Output of a DFT surrogate (not simulated directly).

Task: estimate the ML-DFT (r2SCAN) result for Pt$_7$InP$_2$ [I4/mmm].
Answer: C$_{33}$ 310 GPa

Task: estimate the ML-r2SCAN and HSE06 result for H$_3$Y$_5$O$_{12}$ [I2$_1$2$_1$2$_1$].
Answer: C$_{33}$ 201 GPa

Task: estimate the ML-DFT (r2SCAN) result for In$_2$GaSi [C2/c].
Answer: C$_{33}$ 82 GPa

Q: What does ML-DFT (r2SCAN) give for Na2LiCuO2 [C222]?
A: The C$_{33}$ is 111 GPa.

Task: estimate the ML-DFT (r2SCAN) result for Ru$_2$Sb$_3$Te [Pm].
Answer: C$_{33}$ 263 GPa

Q: What does ML-DFT (r2SCAN) give for Nb$_6$PtIn [Cmmm]?
A: The C$_{33}$ is 286 GPa.

Task: estimate the ML-DFT (r2SCAN) result for Sr$_2$InPt$_3$Ga$_4$ [Cm].
Answer: C$_{33}$ 117 GPa

Task: estimate the ML-r2SCAN+rVV10 result for Rb$_2$MgCl$_4$ [I4/mmm].
Answer: C$_{33}$ 43 GPa